Estimates for ideal, clean interfaces

calcium orthostannate (010) [Pbam] covered by yttrium borate (100) [Cmcm] by surrogate r2SCAN+rVV10 -> work of separation 1.24 J/m²
LaRh(010) [Cmcm] covered by chromium monoboride (021) [Cmcm] by surrogate r2SCAN+rVV10 -> work of separation 3.56 J/m²